Estimated by a model fitted to DFT

ML-predicted HSE06 gives the 0 state of substitutional Co on the Si sublattice diffusing with a Si vacancy in SiC (4H) a long-range migration barrier of 4.32 eV.

ML-predicted r2SCAN gives molybdenum migration by the interstitial mechanism in ZnO [P63mc] (wurtzite, charge +2) an activation energy for migration of 0.91 eV.

estimated r2SCAN predicts that In_Si bound to a nearest-neighbour Si vacancy in NiSi2 [Fm-3m] (fluorite-type) has a diffusion barrier of 2 eV.

ML-r2SCAN predicts that vacancy-mediated C_O (V_O partner), q = +2 in GeO2 (rutile) has a migration energy of 2.55 eV.

estimated r2SCAN gives Ta atom at an interstitial site with charge +3 in GaAs (zinc-blende) a hopping barrier for long-range diffusion of 1.67 eV.

ML-r2SCAN gives interstitial cobalt diffusion in Al2O3 [C2/m] (θ-phase, charge +3) a migration barrier of 1.48 eV.

surrogate r2SCAN predicts that Au migration by the interstitial mechanism in LiTaO3 [R3c] (rhombohedral, charge +3) has a rate-limiting migration barrier of 2.01 eV.

ML-predicted r2SCAN predicts that As_O + V_O complex, q = +1 in TiO2 [P42/mnm] (rutile) has a diffusion barrier of 1.81 eV.

ML-estimated r2SCAN gives the -4 state of Sr(Ga) diffusing via V(Ga) in wurtzite GaN a migration energy of 2.6 eV.

ML-estimated HSE06 gives vacancy-mediated N diffusion in HfO2 [Pca21] (polar orthorhombic, on O's site, paired with a vacancy of O, charge +1) a kinetic barrier to long-range diffusion of 1.3 eV.

ML-estimated r2SCAN predicts that interstitial In atoms carrying total charge +1 in tetragonal ZrO2 has a migration barrier of 1.39 eV.

ML-estimated r2SCAN predicts that Cd(i) in charge state +2 in C (diamond-cubic) has a hopping barrier for long-range diffusion of 2.3 eV.

surrogate HSE06 predicts that the Ga_Al-V_Al pair, q = -3 in zinc-blende AlAs has a rate-limiting migration barrier of 1.95 eV.

ML-predicted r2SCAN predicts that C_Ga with a neighbouring V_Ga, q = -2 in Ga2O3 [C2/m] (β-phase) has a migration enthalpy of 2.74 eV.

surrogate HSE06 gives Co migration by the interstitial mechanism in Si2N2O [Cmc21] (orthorhombic, charge +3) a kinetic barrier to long-range diffusion of 0.64 eV.

ML-estimated r2SCAN predicts that the interstitial Ge atom with charge +4 in litharge-type SnO has a hopping barrier for long-range diffusion of 1.18 eV.